Estimates from a network trained on simulations for possibly hypothetical materials (not simulated directly)

| crystal | symmetry | method | result |
|---|---|---|---|
| AgGe3Te4 | Pm-3m | ML-r2SCAN+rVV10 | cohesive energy 3.14 eV/atom |
| Pmmn Cu3Ge(001) on I4/mcm Ta2B(001) | - | ML-r2SCAN+rVV10 | contact potential -0.34 eV |
| Zr2ZnN3 | R3m | ML-LDA | states at Fermi level 0.244 per eV per atom |
| ZnSnSb2(100) [I-42d] with a Pd(111) [Fm-3m] overlayer, lattice match 3 | - | ML-r2SCAN+rVV10 | interface dipole 0.85 eV |
| Al2CuPd4Y | R-3m | ML-r2SCAN | cohesive energy with spin-orbit coupling 4.69 eV/atom |
| W2C | Pmmn | ML-r2SCAN | elastic constant (C44) 179.3 GPa |
| Sn2Zn3Al | P63/mmc | ML-r2SCAN | resistivity times mean free path along best axis 8.8 ×10⁻¹⁶ Ω m² |
| Ga2Cr5C3 | R-3m | ML-r2SCAN | log moment slope with log volume 1.62 |
| RbFe3Te2O14H6 | R-3m | ML-r2SCAN+U and HSE06 | highest polar longitudinal frequency 3768 cm-1 |
| Na2ZrSe3 | C2/m | ML-r2SCAN+rVV10 | vibrational free energy (200 K) -0.5 meV/atom |
| Sr8BV3O16 | C2/m | ML-r2SCAN+U | largest atomic moment 0.77 μB |
| DyV6Bi2S3 | R-3m | ML-r2SCAN | wavelength (dip in reflectance) 516 nm |